Estimated by a model fitted to DFT

| crystal | functional | remark | work of separation [J/m^2] |
|---|---|---|---|
| La (111)/HfO₂ (101) (tetragonal zirconia structure) stack | surrogate r2SCAN+rVV10 | this method failed a lab check: a work of adhesion's change between two substrates | 1.45 |
| YCuO₂ (11-20) deposited on tetragonal GeO₂ (110) | surrogate r2SCAN+rVV10 | - | 1.21 |
| Li (100) deposited on Ti₅Si₄ (101) | surrogate r2SCAN+rVV10 | - | 2.07 |
| P6/mmm LaZn5(10-10) on Pa-3 PdAs2(100) | surrogate r2SCAN+rVV10 | - | 2.35 |
| YNi₂ (111) deposited on cubic ZrO₂ (111) | surrogate r2SCAN+rVV10 | this method failed a lab check: work of separation | 1.99 |
| MgV₂O₆ (10-1) deposited on SrO (100) | surrogate r2SCAN+rVV10 | - | 0.77 |
| Nb₅Se₄ (110) deposited on Sr (10-10) | surrogate r2SCAN+rVV10 | - | 1.43 |
| Ti₃SiC₂ (0001) deposited on GaAs (111)A | surrogate r2SCAN+rVV10 | this method failed a lab check: work of separation | 3.01 |